Estimates, from a fitted model

# ML-estimated direct gap [eV]; ML-estimated atomic volume [Å³/atom]; ML-estimated coefficient of thermal conductivity [W/m·K]
Ag4 Pr2 S7 Si1, 2.39, 21.6, 0.433
SbAg3Se3, 1.44, 24.0, 0.258
magnesium indium telluride (Mg2In2Te5), 1.49, 32.1, 1.52
In1 Sb1 Se3, 1.41, 26.4, 0.69
europium gallium arsenide (Eu3GaAs3), 0.79, 27.4, 1.44
NbRb3Se4, 2.63, 35.8, 0.79
Fe1 O5 Si1 Sm1, 2.87, 11.76, 3.99
cesium sodium praseodymium antimonide (CsNa2PrSb2), 1.13, 34.5, 0.81
Ge1 Mg2 S2 Se2, 3.03, 22.4, 1.59
rubidium potassium neodymium telluride (Rb0.5K0.5NdTe4), 1.25, 35.6, 0.87
rubidium zirconium sulfide (Rb2ZrS3) (P21/m), 2.72, 30.5, 1.20
Be3As2, 2.05, 14.31, 16.2
SnS0.17Se0.83, 0.98, 26.3, 1.07
Ag2 Dy2 Ge1 Te7 Zn1, 1.01, 28.8, 0.57
HCl0.7Br0.3, 6.78, 20.4, 1.30
silver cobalt sulfide (AgCoS2), 1.56, 17.19, 3.50
As1.7P0.3S3, 2.66, 24.1, 1.44
zinc sulfide (ZnS3), 2.91, 21.1, 2.25
Sb0.98Bi0.02SI (Pnma), 1.84, 29.6, 0.89
N2 Nd4 O3 (Pnnm), 1.93, 16.49, 2.14
YGe3N5, 3.82, 12.72, 8.5
Ca1 S2 Si2, 1.76, 21.9, 3.94
Mg3PN, 2.17, 14.61, 6.7
bismuth selenochloride, 1.74, 27.4, 0.98
rubidium titanium aluminum oxide (RbTi2AlO6), 4.53, 12.95, 2.67
potassium hafnium oxide (K2HfO3), 5.44, 17.56, 2.41
Ag2 Cl1 I6 La1 Sn1, 2.49, 35.7, 0.232
lithium niobium selenide (LiNbSe3), 0.75, 21.4, 1.26
holmium copper bismuth telluride (Ho3CuBiTe7) (P63), 0.87, 29.6, 0.63
Cs2BiAgBr3.16I2.84, 2.24, 39.4, 0.301
rubidium terbium iodide (Rb3TbI6), 3.97, 47.9, 0.51
O1 Se3 Sm1 Sr1 (Pnma), 1.90, 23.9, 1.26